Surrogate-model predictions (not calculations)

When a dilute solid solution of manganese in cubic iridium [No. 225] is calculated with ML-r2SCAN meta-GGA, the heat of solution from its element is -0.92 eV. We ran ML-r2SCAN meta-GGA on a dilute Ni solute in Hf [P63/mmc] and found that its heat of solution from its element is 0.69 eV.